A fitted model's guesses for possibly hypothetical materials (not calculations).

## magnesium-nitrogen-hydrogen glass (39 at.% Mg, 31 at.% N and 30 at.% H, ρ = 2.522 g/cm³)
ML-r2SCAN with HSE06's shift results
remark: a learned potential made the glass; this method failed a lab check
n at 633 nm: 2.30

## TiNiSi-type YPdAl
ML-r²SCAN results
solar-weighted absorptance of an optically thick sample: 40 %

## Hf3MnNb2Al2 [R3m]
ML-r²SCAN results
mean atomic volume: 18 A^3/atom

## TiRuNi6 [P4/mmm]
ML-r²SCAN results
L*: 85

## Ta4V2Ge3O3 [C2/c]
ML-r²SCAN results
ρλ along the most favorable axis: 20 ×10⁻¹⁶ Ω m²

## FrAg2FeS3 [Pmmn]
ML-r2SCAN+rVV10 shifted to the HSE06 gap results
predicted absorption onset relative to the band gap: 0.17 eV

## Ti4C2LaSn [P-6m2]
ML-r²SCAN results
volumetric mass density: 6.0 g/cc

## Ba3MgZn4 [P4/mmm]
ML-r²SCAN results
absorptive part of the interband relative permittivity at 2 eV: 12

## Zr2TaC2 [C2/m]
ML-r²SCAN results
lowest-energy plasmon: 20 eV

## HfPdSn [Pnma]
ML-r²SCAN results
vF,rms: 3.0 ×10⁵ m/s

## ZnPtTeO6 [P-31c]
ML-r²SCAN results
RI: 2.3

## YMgCo2Si2 [P-3m1]
ML-r²SCAN results
optical reflectivity R at 650 nm: 50 %